These calculated values have been blurred a little, so none is exact

wurtzite AlN (P63mc), Si_Al-Y_Al pair
functional: approximate HSE06
transition level above valence band (+1/0): 4.89 eV

litharge-type SnO, complex of substitutional Y on the Sn site and a vacant O site at nearest-neighbour separation
functional: approximate HSE06
remark: Y_Sn–v_O(+3) has rearranged away from the named sites; Y_Sn–v_O(+1) has rearranged away from the named sites
transition level for +3/+1 relative to the VBM: -0.16 eV

zinc-blende GaAs, nearest-neighbour pair of Cu occupying one Ga site and Si at a site normally held by Ga
functional: approximate HSE06
ε(0/-1) − E_V: 0.6 eV

SiGe, ordered as zinc blende (the real alloy is random), vacancy left by a missing Si atom and an empty Si lattice site side by side
functional: approximate HSE06
remark: v_Si–v_Si(+1) can rearrange into a lower defect; v_Si–v_Si(0) can rearrange into a lower defect; v_Si–v_Si can rearrange into a lower defect
+1/0 charge-state transition energy above the VBM: 0.01 eV

4H-SiC (P63mc), first-neighbour pair formed by the V_Si defect and the Mg_Si substitutional defect
functional: approximate HSE06
remark: Mg_Si–v_Si(+2) can rearrange into a lower defect; Mg_Si–v_Si can rearrange into a lower defect; at or just beyond a band edge in HSE06
+2/+1 level relative to the VBM: 0.01 eV

zircon-type ZrSiO4, Al on Si's site
functional: approximate HSE06
+1/0 level relative to the VBM: 0.27 eV

cubic Sc2O3, complex of an empty O lattice site and N at a site normally held by O at nearest-neighbour separation
functional: approximate HSE06
transition level above valence band (+1/0): 4.25 eV

alpha-quartz SiO2 (P3221), vacancy of Si next to interstitial Li
functional: approximate HSE06
remark: the host may rearrange around v_Si–Li_i(-1)
(-1/-2) level measured from the valence band maximum: 4.29 eV

monoclinic HfO2 (P21/c), S replacing an O atom next to Sc at a Hf site
functional: approximate HSE06
remark: a level of S_O–Sc_Hf may be missing
thermodynamic charge transition level (+1/-1) from the valence band: 2.3 eV

monoclinic ZrO2, C on O's site next to Ca on Zr's site
functional: approximate HSE06
ε(-1/-2) referenced to the valence band edge: 3.38 eV

rutile SnO2, first-neighbour pair formed by substitutional Sb on the Sn site and the Sn vacancy
functional: approximate HSE06
remark: Sb_Sn–v_Sn can rearrange into a lower defect
energy of the -2/-3 transition above the valence band top: 2.12 eV

rutile GeO2, As on Ge's site next to N on O's site
functional: approximate HSE06
ε(+1/0) − E_V: 0.91 eV

h-BN (P63/mmc), O occupying one N site in the first coordination shell of Al substituting for B
functional: approximate HSE06
ε(+1/0) referenced to the valence band edge: 4.14 eV

HfZrO4 (Pc), first-neighbour pair formed by C substituting for O and an interstitial H atom, an ordered alloy
functional: approximate HSE06
position of the +3/+1 level above the VBM: 2.54 eV

fluorite CaF2, complex of Y occupying one Ca site and the Y_Ca substitutional defect at nearest-neighbour separation
functional: approximate HSE06
remark: the host may rearrange around Y_Ca–Y_Ca(0); the host may rearrange around Y_Ca–Y_Ca(-1)
0/-1 level relative to the VBM: 8.95 eV

wurtzite GaN, nearest-neighbour configuration of one C atom in place of a host N atom and C at a site normally held by N
functional: approximate HSE06
remark: C_N–C_N(+4) may not be converged; the host may rearrange around C_N–C_N(+4)
transition level above valence band (+4/+2): 0.49 eV

zincite (ZnO), copper atom occupying a zinc site next to sulfur in place of one oxygen atom
functional: approximate HSE06
remark: Cu_Zn–S_O(+4) may not be converged; Cu_Zn–S_O can rearrange into a lower defect
+4/+2 ionization level above the VBM: 0.48 eV

beta-Ga2O3 (C2/m), nearest-neighbor pair of the O vacancy and a Sn_Ga substitution
functional: approximate HSE06
remark: Sn_Ga–v_O(+3) has rearranged away from the named sites
thermodynamic charge transition level (+3/+1) from the valence band: 2.44 eV

α-Al2O3, nearest-neighbour pair of Y at a site normally held by Al and a vacancy left by a missing O atom
functional: approximate HSE06
location of ε(+2/+1) above the valence band edge: 3.22 eV

zinc-blende AlAs, substitutional O on the As sublattice beside O at an As site
functional: approximate HSE06
remark: the host may rearrange around O_As–O_As(0); the host may rearrange around O_As–O_As(-2)
transition level above valence band (0/-2): 1.43 eV

A-type La2O3, Hf occupying one La site in the first coordination shell of N on the O sublattice
functional: approximate HSE06
remark: the host may rearrange around Hf_La–N_O(+6); Hf_La–N_O(+6) may not be converged; Hf_La–N_O(+5) may not be converged
thermodynamic +6/+5 level above the valence band: 0.96 eV

tetragonal SrTiO3, Mg-on-Ti substitution directly beside Na substituting for Sr
functional: approximate HSE06
remark: sensitive to the host's soft mode; the perfect host can distort, which the reference lacks; the host may rearrange around Mg_Ti–Na_Sr(-1)
transition level above valence band (-1/-3): 1.42 eV

2H-WSe2, P on Se's site
functional: approximate HSE06
transition level for 0/-1 relative to the VBM: -0.37 eV

rhombohedral LaAlO3, F on the O sublattice directly beside N occupying one O site
functional: approximate HSE06
E(+5/+4) − E_VBM: 1.23 eV